Estimated by a model fitted to DFT

HfO2 (Pca21), Re on Hf's site next to interstitial Cr by estimated HSE06 hybrid DFT (remark: shallow levels aren't counted) -> (4-/5-) defect level above the top of the valence band 5.73 eV
θ-Al2O3 (C2/m), C on Al's site next to a vacancy of O by ML-predicted HSE06 hybrid DFT (remark: shallow levels aren't counted) -> (3-/4-) defect level above the top of the valence band 6.49 eV
3C-CSi (F-43m), Ge_Si–O_C by ML-estimated HSE06 hybrid DFT -> pairing energy (Fermi energy at the conduction band edge, positive if bound) 0.31 eV